Compound	Symmetry	System	Method	Remark	Result
CoMn7 (100) surface	Fm-3m, #225	-	ML-DFT (r2SCAN)	-	γ_surf 1.79 J/m2
TiV5Cr6	Immm, #71	-	ML-DFT (r2SCAN)	-	unscreened plasma frequency 5.13 eV
K3NbSe4	Pnma, #62	substitutional F impurity at the Se site	ML-hybrid DFT (HSE06)	further charges may be stable	(0/-1) CTL above the VBM 2.63 eV
bilayer Nb3Se2	-	-	ML-r2SCAN+rVV10	this method failed a lab check	work of separation 0.483 J/m2
CaBi2O6	P321, #150	-	ML-DFT (r2SCAN)	-	static dielectric constant κ 13.2
SnAsSe3	P63mc, #186	-	ML-DFT (r2SCAN)	-	bulk modulus K 31.2 GPa
Cr(110) on MgF2(110) (rutile structure)	-	-	ML-r2SCAN+rVV10 with HSE06 band edges	-	Schottky barrier to the conduction band 2.76 eV
NdCoB3O7	Cmme, #67	-	ML-r2SCAN+U	-	effective hole mass 8.7 m₀